Rough figures, taken from calculations and perturbed at random.

As for a pair made of interstitial H and a Ca-for-Hf substitution in monoclinic hafnium dioxide (P21/c) (remark: the host may rearrange around Ca_Hf–H_i(+2); the host may rearrange around Ca_Hf–H_i(+1)), the (+/2+) charge transition level below the CBM with approximate hybrid DFT (HSE06) comes out at about 5.4 eV.
Approximate PBE0 | a pair made of Si on the Hf site and an Al-for-Si substitution in zircon-type hafnium orthosilicate (remark: Al_Si–Si_Hf can rearrange into a lower defect) | association energy (positive = bound) for Al_Si^× + Si_Hf^× → (Al_Si–Si_Hf)^× | 0.76 eV
At the approximate DFT (r2SCAN) level, the ΔE_m for 3D migration for K_i diffusion in cubic MgO (magnesia) (Fm-3m, rock-salt, singly positive) (remark: The lowest form's or the saddle's largest moves, in the smaller cell and then in HSE06, add up to over 0.8 Å, so HSE06's value is less sure) is about 1.48 eV.
With the approximate DFT (r2SCAN) functional, the ΔE_m for 3D migration for Hf migration by the interstitial mechanism in Si (Fd-3m, diamond-cubic, charge 0, unpaired electrons: 2) (remark: If the spin changes on the way, to 0 unpaired electrons, the barrier in HSE06 could be as low as 2.17 eV) works out to about 2.0 eV.
The approximate DFT (r2SCAN) result for the lowest energy found relative to the nearest-neighbour configuration for defects 6.13 Å apart in charge state -2 of Be on Ga's site next to Zn on Ga's site in zinc-blende GaSb (F-43m) is about -0.05 eV.
We report the approximate DFT (r2SCAN) migration energy along [0 1 0] for Mn_i diffusion in monoclinic Al2O3 (aluminium oxide) (C2/m, θ-phase, doubly positive, unpaired electrons: 5) as 1.1 eV.
This section concerns interstitial Li in monoclinic hafnium dioxide (remark: some electrons of Li_i(-1) may be the host's own), whose (-/+) charge transition level above the VBM in approximate DFT (r2SCAN) is about 4.7 eV.
